Machine-learning estimates, not calculations

bcc Na(100)/cation-ordered rock-salt Li₃NbO₄(100) was studied in estimated r2SCAN+rVV10 (remark: this method failed a lab check: work of separation), where its interface separation energy equals 0.47 J m-2. Within estimated r2SCAN+rVV10, cubic FeCo(110)/hexagonal V₂AlC(0001) is found to have an interface separation energy of 5.32 J m-2. Within estimated r2SCAN+rVV10, I4/mcm Ta2Ni(110) on F-43m GaSb(110) (remark: this method failed a lab check: work of separation) is found to have an interface separation energy of 2.85 J m-2. tetragonal Sr₂TiO₄(001)/rhombohedral RbLaO₂(101̄4) was studied in estimated r2SCAN+rVV10, where its interface separation energy equals 1.34 J m-2. Within estimated r2SCAN+rVV10, tetragonal NbAs(001)/trirutile Bi₂MgO₆(100) (remark: this method failed a lab check: work of separation) is found to have an interface separation energy of 5.45 J m-2. Within estimated r2SCAN+rVV10, Y(0001) in contact with ruthenium diboride-structured OsB₂(110) (remark: this method has passed no lab check, and failed one on pairs that react) is found to have a work of interfacial separation per unit area of 4.14 J m-2. Within estimated r2SCAN+rVV10, face-centered cubic Ni(100)/hexagonal Yb₃Si₅(101̄1) is found to have an interface separation energy of 3.68 J m-2. hexagonal Co(0001)/hexagonal CaAgAs(101̄0) was studied in estimated r2SCAN+rVV10 (remark: this method failed a lab check: work of separation), where its interface separation energy equals 2.4 J m-2. Within estimated r2SCAN+rVV10, fcc Au(100)/tetragonal Bi₂O₂Se(103) (remark: this method failed a lab check: work of separation) is found to have an interface separation energy of 1.01 J m-2. Within estimated r2SCAN+rVV10, WC-type ZrTe(112̄0)/monoclinic CuAl(101̄) is found to have an interface separation energy of 1.79 J m-2. Within estimated r2SCAN+rVV10, SiC(110) (F4̄3m)/monoclinic Cu₂SnS₃(010) is found to have an interface separation energy of 1.8 J m-2. Within estimated r2SCAN+rVV10, cubic Ir(100)/hexagonal TiSe(101̄0) is found to have an interface separation energy of 3.62 J m-2. hexagonal Re(0001)/bcc V(110) was studied in estimated r2SCAN+rVV10, where its interface separation energy equals 6.46 J m-2. hexagonal NdGa₂(101̄1)/delafossite PtCoO₂(011̄2) was studied in estimated r2SCAN+rVV10, where its interface separation energy equals 2.63 J m-2. Within estimated r2SCAN+rVV10, P-3m1 Ta2C(0001) on Imm2 SrSi6N8(010) (remark: this method failed a lab check: work of separation) is found to have an interface separation energy of 3.34 J m-2. Within estimated r2SCAN+rVV10, Bi(0001) in contact with FeB-structured HfSi(111) (remark: this method has passed no lab check, and failed one on pairs that react) is found to have a work of interfacial separation per unit area of 0.91 J m-2. Within estimated r2SCAN+rVV10, orthorhombic Ag₂O₃(010)/tetragonal ZrO₂(100) is found to have an interface separation energy of 2.35 J m-2. Within estimated r2SCAN+rVV10, Al(001) in contact with spinel-structured MgGa₂O₄(001) (remark: this method failed a lab check: a work of adhesion's change between two substrates) is found to have a work of interfacial separation per unit area of 0.68 J m-2. tetragonal CaHI(001)/orthorhombic AgCuS(010) was studied in estimated r2SCAN+rVV10, where its interface separation energy equals 0.29 J m-2. Within estimated r2SCAN+rVV10, fcc Rh(111)/cubic RbCl(100) (remark: this method failed a lab check: work of separation) is found to have an interface separation energy of 0.47 J m-2. Within estimated r2SCAN+rVV10, trigonal Ti₂O(0001)/tetragonal Bi₂OS₂(001) (remark: this method failed a lab check: work of separation) is found to have an interface separation energy of 3.5 J m-2. Pm-3m BaNbO3(100) on P4/nmm LaSF(001) was studied in estimated r2SCAN+rVV10 (remark: this method failed a lab check: work of separation), where its interface separation energy equals 1.54 J m-2. Cmcm CrB(010) on Pm-3m FeRh(100) was studied in estimated r2SCAN+rVV10, where its interface separation energy equals 6.83 J m-2. Within estimated r2SCAN+rVV10, I4/mcm W2B(101) on P-31m Ta2N(11-2-1) is found to have an interface separation energy of 4.87 J m-2. chalcopyrite MgGeP₂(001)/trigonal MgBe₂N₂(0001) was studied in estimated r2SCAN+rVV10, where its interface separation energy equals 0.72 J m-2. Ni(111) in contact with Ti-terminated aluminium diboride-structured TiB₂(0001) was studied in estimated r2SCAN+rVV10 (remark: this method has passed no lab check, and failed one on pairs that react), where its work of interfacial separation per unit area equals 5.6 J m-2. Within estimated r2SCAN+rVV10, rhombohedral PdCoO₂(0001)/cubic ScB₁₂(110) is found to have an interface separation energy of 4.86 J m-2. Fm-3m NaI(100) on I-4 ZnIn2Te4(100) was studied in estimated r2SCAN+rVV10, where its interface separation energy equals 0.14 J m-2. Within estimated r2SCAN+rVV10, fcc Cu(111)/L12 ThRh₃(100) is found to have an interface separation energy of 3.76 J m-2. Sr(001) in contact with trigonal boria-structured B₂O₃(011̄1) was studied in estimated r2SCAN+rVV10 (remark: this method failed a lab check: a work of adhesion's change between two substrates), where its work of interfacial separation per unit area equals 0.61 J m-2. R-3m Ti5Al2C3(0001) on I41/a BaAu2O4(100) was studied in estimated r2SCAN+rVV10 (remark: this method failed a lab check: work of separation), where its interface separation energy equals 6.63 J m-2. Within estimated r2SCAN+rVV10, cubic V₃Sn(100)/layered LiNbO₂(0001) (remark: this method failed a lab check: work of separation) is found to have an interface separation energy of 1.15 J m-2.